Rough figures, taken from calculations and perturbed at random.

Question: For Ibam SiSe2(110) on C2/m Sb2AsS2(20-1), what is the hole barrier from the film into the substrate in approximate r²SCAN+rVV10 with HSE06 band edges? Answer: about -1.5 eV.
When a F_O-Zr_La pair in A-lanthanum(III) oxide (remark: a level of F_O–Zr_La(-2) may be missing) is treated with approximate DFT-HSE06, the Eb (isolated defects minus complex) for F_O′ + Zr_La′ -> (F_O–Zr_La)′′ is about 0.51 eV.
With exchange and correlation described by approximate DFT-HSE06, the (0/+) thermodynamic transition level below the conduction band edge for P on Ge's site next to a vacancy of Ge in α-quartz GeO2 (P3121) (remark: the host may rearrange around P_Ge–v_Ge(+1); the host may rearrange around P_Ge–v_Ge(0); P_Ge–v_Ge can rearrange into a lower defect) is about 2.7 eV.
When a bilayer with GeSe on top of Sb₂Te₂Se (remark: this method failed a lab check: barrier for holes) is treated with approximate r²SCAN+rVV10 with HSE06 band edges, the hole barrier from the bottom layer into the top layer is about -0.1 eV.
The change in electron Schottky barrier height that approximate r²SCAN (VASP, relaxed) assigns to a-Y₀.₃₃Si₀.₆₇/Si interface model 2 with Sb_Si in plane 2 (site 1, 4 Si in the first shell) is -0.46 eV.
The predicted Eb (isolated defects minus complex) for neutral pair from neutral constituents for an Al_Zn-Ga_Zn pair in InGaZnO₄ (indium gallium zinc oxide) (P2/m, no. 10, compositionally ordered alloy), using approximate DFT-HSE06, is -0.4 eV.
In the case of N in place of As at the interface of In0.25Ga0.75As on GaAs(001) (1.56×10¹⁴ per cm²), the impurity energy difference (In₀.₂₅Ga₀.₇₅As bulk minus GaAs bulk) from approximate DFT-HSE06 is about -0.28 eV.
Method: approximate r²SCAN+rVV10 with HSE06 band edges; property: hole barrier from the film into the substrate; structure: InSe(0001) [R3m]/BaWO₄(101) [I4₁/a]; value: about 0.91 eV.
For interfacial As-site O in the AlAs/GaAs(001) heterostructure (1.56×10¹⁴/cm²) (remark: a nearly equal site gives another shift), the change in band lineup (AlAs minus GaAs) expected from approximate DFT-HSE06 is about 0.0 eV.
When a C_Al-Mg_Al pair in alpha-aluminium oxide is treated with approximate DFT-HSE06, the (+/2+) thermodynamic transition level above the valence band edge is about 0.90 eV.
In the approximate r²SCAN+rVV10 with HSE06 band edges description of ML MoTe₂ supported on graphite (remark: this method failed a lab check: a barrier's change between two contacts, against spectra), the p-type SBH is 0.09 eV.
Note that the approximate dielectric-dependent hybrid + spin-orbit coupling hole barrier from the first layer into the second layer for the junction between β-Ga₂O₃ and β-Al₀.₂₅Ga₁.₇₅O₃, strained to β-Al₀.₂₅In₀.₂₅Ga₁.₅O₃ (2̄01) (remark: this method failed a lab check: barrier for holes) is 0.27 eV.
